ML estimates for materials that may not exist

a-Se86Si8As6 was studied in ML-r2SCAN+rVV10 (remark: a learned potential made the glass), where its Young's modulus equals 11.8 GPa. a-SiO2-Al2O3-B2O3 (27.7 mol% Al2O3 and 7.4 mol% B2O3, balance SiO2) was studied in ML-r2SCAN+rVV10 (remark: a learned potential made the glass), where its Young's modulus equals 78 GPa. a-C0.72H0.28 (ρ = 2.292 g/cm³) was studied in ML-r2SCAN+rVV10 (remark: a learned potential made the glass), where its Young's modulus equals 287 GPa. Within ML-r2SCAN+rVV10, amorphous Zr53Sr30B14La3 oxynitride with 50% N (remark: a learned potential made the glass) is found to have a Young's modulus of 89 GPa.